Rough figures, taken from calculations and perturbed at random

GaAs, -2 state of Se_As with a neighbouring V_As, zinc-blende | approximate HSE06 | activation energy for migration (in all three dimensions) 3.48 eV
TiO2 in P42/mnm, +2 state of diffusing Pt interstitials, rutile | approximate r2SCAN | hopping barrier for long-range diffusion (along [0 0 1]) 0.95 eV
monoclinic ZrO2, vacancy-assisted Cl on O sites (with V_O) in charge state +3 | approximate r2SCAN | long-range migration barrier (within the (1 0 0) plane) 1.93 eV
MoS2 in P63/mmc, migration of interstitial Hf, bulk 2H, charge 0 | approximate HSE06 (remark: In r2SCAN a form with the displaced host atom further from the guest, or the host further rearranged, lies up to 0.3 eV below the lowest compact form; If the spin changes on the way, to 2 unpaired electrons, the barrier in r2SCAN could be as low as 1.14 eV) | long-range migration barrier (within the (0 0 1) plane) 1.64 eV